Surrogate-model predictions for real and hypothetical materials.

1. crystalline ReCa on top of amorphous HfO2, with 7 interfacial O atoms per nm²: ML-r²SCAN (remark: a learned potential made the glass) rigid work of separation 3.0 J m-2
2. junction between In0.25Ga0.75As and In0.5Ga0.5P, strained to AlAs (001): ML-HSE06+SOC (remark: this method failed a lab check) conduction-band edge of the second layer above that of the first layer 0.4 eV
3. orthorhombic AgCu2Mg6 (100) in No. 71: ML-r²SCAN work function 3.6 eV
4. orthorhombic InS5Sr2 in No. 74: ML-HSE estimated band gap 1.1 eV
5. rhombohedral CaHfO12S3 in No. 161: ML-r²SCAN hole effective mass mp* 13 m₀
6. AlSb (110) with a Bi overlayer: ML-r²SCAN energy per unit interface area 0.5 J m-2
7. monoclinic ordered SiSe1.5S0.5 in No. 8, F on the S site (F_S): ML-DD-RSH-CAM (remark: further charges may be stable) (0/-) thermodynamic transition level above the valence band edge 2.5 eV
8. rhombohedral CuGaNi14 in No. 146: ML-r²SCAN estimated band gap 0.0 eV
9. amorphous germanium-arsenic-antimony-tellurium (38 at.% Ge, 17 at.% As, 4 at.% Sb and 41 at.% Te): ML-r2SCAN with HSE06's shift (remark: a learned potential made the glass; this method failed a lab check) estimated Eg (Tauc) 0.4 eV
10. orthorhombic Be3Se4Zn (230) in No. 31: ML-r2SCAN+rVV10 ionization potential (IP) 6.2 eV
11. RuAl (110) on a Cu (110) substrate, lattice match 2: ML-r2SCAN+rVV10 (remark: this method failed a lab check) ideal work of separation (W_sep) 3.6 J m-2
12. junction between KNbO3 and Ba0.5Sr0.5Zr0.25Ti0.75O3, strained to KTaO3 (001): an ML model of a dielectric-dependent hybrid+SOC (remark: this method failed a lab check) valence-band edge of the first layer above that of the second layer 0.0 eV
13. As (0001)/monolayer α-In2Se3 (tetrahedral In down) contact: ML-r2SCAN+rVV10 with HSE06 band edges (remark: this method failed a lab check) Ec − EF at the interface 0.6 eV
14. triclinic C20H28CuN10O8 in No. 2: ML-r2SCAN+rVV10 hole effective mass mp* 23 m₀
15. Bi (0001)/La2SiO5 (100): ML-r2SCAN+rVV10 (remark: this method failed a lab check) separation work 0.4 J m-2
16. Zn (0001)/MgCO3 (10−14): ML-r2SCAN+rVV10 (remark: this method failed a lab check) separation work 0.4 J m-2
17. Ru3Be on amorphous HfO2 with 7 O/nm² between them: ML-r²SCAN (remark: a learned potential made the glass; this method failed a lab check) metal gate effective work function 5.0 eV
18. monoclinic Cr2GaNa3S6 in No. 12: ML-r²SCAN B0 62 GPa
19. Gd4CoAt5 in P-1: ML-r²SCAN B0 20 GPa
20. orthorhombic BaGe2N5Nb (100) in No. 33: ML-r²SCAN ionization potential (IP) 4.6 eV
21. orthorhombic B2CrTi in No. 26: ML-GGA-PBEsol room-temperature resistivity 26 uOhm cm
22. Fddd Ag2SO4(111) on Fd-3m Ge(100), fit 2: ML-r2SCAN+rVV10 with HSE06 band edges valence-band edge of the film above that of the substrate -2.3 eV
23. orthorhombic Pt2Si3Ti in No. 62, neutral Ti monovacancy (V_Ti), Ti-rich conditions: ML-r²SCAN defect formation energy 2.8 eV
24. triclinic CoH22N4O6P12 in No. 2: ML-r2SCAN+rVV10 B0 15 GPa
25. junction between In0.1875Ga0.8125Sb and MgS0.625Te0.375, strained to GaSb (001): ML-HSE06+SOC (remark: this method failed a lab check) valence-band edge of the first layer above that of the second layer 1.7 eV
26. orthorhombic Ba2O4Si in No. 62: ML-r²SCAN electronic dielectric permittivity εel (r2SCAN meta-GGA) 3.3
27. C19H16O in Cc: ML-r2SCAN+rVV10 me* 6 m₀
28. hexagonal NiTe3Zr5 in No. 193, single Ni ↔ Te site swap, charge: 0: ML-r²SCAN close anti-site pair energy 2.1 eV
29. orthorhombic Au3Ca2Ga in No. 25: ML-r²SCAN E_f -0.8 eV per atom
30. TaON (100)/TlSbTe2 (0001): ML-r2SCAN+rVV10 with HSE06 band edges valence-band edge of the film above that of the substrate -3.0 eV
31. K3OI (100) on a SrCO3 (101) substrate: ML-r2SCAN+rVV10 (remark: this method failed a lab check) ideal work of separation (W_sep) 0.9 J m-2
32. monoclinic NiSc8Se2 in No. 12: ML-r2SCAN+U+rVV10 E_f -0.7 eV per atom